Output of a DFT surrogate (not calculations)

Crystal, Theory, Remark, Electron barrier [eV]
film of C49-TiSi2 on AlN (000-1), ML-r2SCAN with HSE06 band edges, this method failed a lab check, 2.27
film of PtZn on Si (111), ML-r2SCAN with HSE06 band edges, this method failed a lab check, 0.69